None of the values below was calculated or measured; each is a machine-learned estimate of what the named method would yield. Some random noise has been added.

Entry for an interstitial Cl atom at the buried interface of amorphous Ti0.8Si0.2O2-covered SiGe(001) (remark: an idealized interface; a learned potential made the glass): surrogate r2SCAN segregation energy = -2.07 eV.
If surrogate r2SCAN is used for an extra S atom between lattice sites at the Si(110) face beneath a layer of CuTe (relaxed from COD 1526237) (remark: an idealized interface), the resulting dopant segregation energy (positive if the dopant prefers the semiconductor interior to every interface site) is -3.00 eV.
Surrogate r2SCAN | N on a host lattice site placed at the Zr5Ge3-on-SiGe(110) interface (remark: an idealized interface) | segregation energy (dopant energy at the best interface site minus that inside the semiconductor) | -4.52 eV
[surrogate r2SCAN] The minimum segregation energy (interface minus semiconductor interior, at the most favourable site) for Nb at an interstitial site at the interface that Si(001) forms with Li (remark: an idealized interface) is -0.3 eV.
For the interfacial segregation energy (energy at the preferred interface site, taking the semiconductor interior as zero) of substitutional Be on the Si site at the interface of Si(001) with an overlayer of ZrVSi (remark: an idealized interface), surrogate r2SCAN yields about -2.5 eV.
Entry for WGe2 on Si(110) with B at a site normally held by Si at the interface (remark: an idealized interface): surrogate r2SCAN dopant segregation energy (positive if the dopant prefers the semiconductor interior to every interface site) = about -0.4 eV.
For the Mo interstitial at the interface of Ni3Si (Cu3Au type) on SiGe(001) (remark: an idealized interface), the surrogate r2SCAN minimum segregation energy (interface minus semiconductor interior, at the most favourable site) is -1.81 eV.
With the surrogate r2SCAN functional, the interface segregation energy (referenced to the dopant inside the semiconductor, negative if the best interface site attracts it) for B at an interstitial site at an interface site in the Zr5Si3 (Mn5Si3 type)/Si(111) stack (remark: an idealized interface) works out to -5.72 eV.
System: substitutional Te at the interface of SiGe3(001) with an overlayer of amorphous Al0.7Ca0.3O1.35 (remark: an idealized interface; a learned potential made the glass); functional: surrogate r2SCAN; bulk-to-interface segregation energy: about -1.42 eV.
The surrogate r2SCAN value of the interfacial dopant segregation energy for the Tl/Ge(001) heterointerface hosting a single Au interstitial (remark: an idealized interface) is -2.90 eV.
Result for ScSi on Ge(001) with the Co interstitial at the interface (remark: an idealized interface), surrogate r2SCAN level, segregation energy (final minus initial energy as the dopant leaves the semiconductor interior for the best interface site): -2.7 eV.
